ML-r2SCAN+rVV10 predicts that a tetragonal thallium tetrafluoroaluminate (001)/X₁-La₂SiO₅(101̄) stack (remark: this method failed a lab check) has a work of interfacial separation of 0.46 J m-2.

ML-r2SCAN predicts that Sr2Bi (space group I213) has a bulk resistivity at room temperature of 115 μΩ·cm.

ML-r2SCAN predicts that Sr₃Bi₈In₃ (space group Pnnm) has a plasma energy ħω_p of 3.04 eV.

ML-r2SCAN predicts that 66.7In₂O₃–18.5Ga₂O₃–14.8ZnO glass (mol%) (remark: a learned potential made the glass) has a static dielectric constant ε_0 of 15.2.

ML-r2SCAN+rVV10 with HSE06 band edges gives monazite-type lanthanum phosphate (001) covered by rhenium(0001) a Schottky barrier Φ_n of 3.13 eV.

ML-r2SCAN predicts that Pd alloyed with C (T = 400 K) has a segregation free energy at grain boundaries (ΔF_seg) of -0.31 eV.

ML-r2SCAN predicts that CdCa2Se3 (space group Immm) (at 300 K) has a lattice contribution to thermal conductivity in the isotopically pure limit of 3.4 W/m·K.

ML-r2SCAN+U predicts that BaRuF₅ (space group P2₁2₁2₁) (temp. 300 K) has a lattice contribution to thermal conductivity in the isotopically pure limit of 1.24 W/m·K.

ML-HSE06 gives Ba₂Tb₂VCo₄Cu₂O₁₄ (space group Amm2) (remark: 4f levels left out) an estimated electronic band gap of 1.93 eV.

ML-r2SCAN with HSE06 band edges gives a scandium dopant on a tantalum site in Ta₂Pt₃Se₈ (space group Pbam) (growth conditions most conducive to defect formation) (remark: further charges may be stable) a defect formation enthalpy with the Fermi energy at midgap of 1.38 eV.

ML-r2SCAN+rVV10 predicts that Al₀.₆₇Si₀.₂₈Y₀.₀₅O₀.₆₅₆N₀.₆₅₆ glass (remark: a learned potential made the glass) has a material density of 3.20 g cm⁻³.

ML-r2SCAN+rVV10 predicts that a rhombohedral KYS₂(0001)/tetragonal PrSF(001) stack (remark: this method failed a lab check) has a work of interfacial separation of 0.27 J m-2.